This document contains no calculations or measurements, only machine-learned estimates of what each named method would give. Some random noise has been added.

For a single Al atom replacing Si next to Zn at an interstitial site in SiGe, ordered as zinc blende (the real alloy is random), the neutral binding energy (referenced to the two isolated neutral defects, positive if pairing is favoured) expected from ML-predicted HSE06 is 1.4 eV.
[ML-predicted HSE06] The neutral binding energy (referenced to the two isolated neutral defects, positive if pairing is favoured) for the first-neighbour pair formed by Pt occupying one Si site and Pt at an interstitial site in Si is 1.2 eV.
For a single AlMg3V defect in Si (Fd-3m), the total binding energy (neutral cluster relative to all its separate neutral parts, positive if bound) at the ML-predicted HSE06 level of theory is about 5.86 eV.
ML-predicted HSE06 puts the pair binding energy for substitutional Sb on the Ge site immediately neighbouring Ba on the Ge sublattice in SiGe, ordered as zinc blende (the real alloy is random) (remark: all defects neutral) at about 1.24 eV.
For the nearest-neighbour pair of Cl at a site normally held by Si and vanadium on a host lattice site in silicon (remark: all defects neutral), the defect-defect binding energy expected from ML-predicted HSE06 is 1.88 eV.
Result for Ga at a site normally held by Si adjacent to Ca occupying one Si site in silicon, ML-predicted HSE06 level, binding energy (separated minus paired, all defects neutral): 0.5 eV.
The ML-predicted HSE06 functional places the pair binding energy (neutral charge states, negative if unbound) for SiGe containing the Sr-on-Ge substitution and one H atom in place of a host Ge atom as nearest neighbours at 2.6 eV.
ML-predicted HSE06 binding energy for the nearest-neighbour configuration of Zn on a host lattice site and interstitial O in silicon (remark: all defects neutral): 0.7 eV.
Note on the nearest-neighbour pair of the Mn_i defect and the Ru-on-Si substitution in SiGe (F-43m) (remark: all defects neutral): defect-pair binding energy with ML-predicted HSE06 is about 1.6 eV.
Within ML-predicted HSE06, the defect-pair binding energy for Co at an interstitial site next to a single Nb atom replacing Si in SiGe (F-43m) (remark: all defects neutral) comes to 2.01 eV.
ML-predicted HSE06 puts the neutral complex binding energy for the Al-on-Si substitution next to one N atom in place of a host Si atom in SiGe, ordered as zinc blende (the real alloy is random) at 1.2 eV.
